Surrogate-model predictions

Crystal	Theory	Remark	Work of separation [J/m2]
orthorhombic Ag3PS4(010) with a wurtz-stannite Cu2MgSiSe4(010) overlayer	ML-r²SCAN+rVV10	-	0.69
P213 CoSi(110) on Fddd Sc2Se3(001)	ML-r²SCAN+rVV10	this method failed a lab check: work of separation	0.94
tetragonal AuI(001) with a MgCu2-type YNi2(111) overlayer	ML-r²SCAN+rVV10	this method failed a lab check: work of separation	1.97
hexagonal GaN(10-10) with a tetragonal BaS3(100) overlayer	ML-r²SCAN+rVV10	-	0.74
face-centered cubic Al(100) with a hexagonal TaB2(10-12) overlayer	ML-r²SCAN+rVV10	-	3.01
Au(111)/WSi2(001) (molybdenum disilicide structure) interface	ML-r²SCAN+rVV10	this method has passed no lab check, and failed one on pairs that react	2.58
hexagonal NbN(10-12) with a body-centered cubic K(100) overlayer	ML-r²SCAN+rVV10	-	1.32
Fm-3m CoSi2(111) on P42/mnm MnF2(100)	ML-r²SCAN+rVV10	this method failed a lab check: work of separation	0.76
rhombohedral PdCoO2(01-12) with a CrSi2-type TaGe2(10-11) overlayer	ML-r²SCAN+rVV10	-	2.28
cubic Pd3Sn(100) with a tetragonal BaNb4O6(100) overlayer	ML-r²SCAN+rVV10	-	3.36
body-centered cubic Nb(110) with an α-Co2Si(100) overlayer	ML-r²SCAN+rVV10	-	5.13
body-centered cubic Li(111) with a tetragonal Ta2Si(112) overlayer	ML-r²SCAN+rVV10	-	2.32
CuPd(110)/Ti-ended Ti3AlC2(0001) (312 MAX structure) interface	ML-r²SCAN+rVV10	this method has passed no lab check, and failed one on pairs that react	4.7
P63/mmc Ti3SiC2(0001) on I-42m Cu2CdSiTe4(103)	ML-r²SCAN+rVV10	this method failed a lab check: work of separation	3.08
P-6m2 MoP(0001) on P42/mnm SnO2(101)	ML-r²SCAN+rVV10	this method failed a lab check: work of separation	3.76
F-43m TbNiSb(100) on F-43m InSb(100)	ML-r²SCAN+rVV10	-	1.66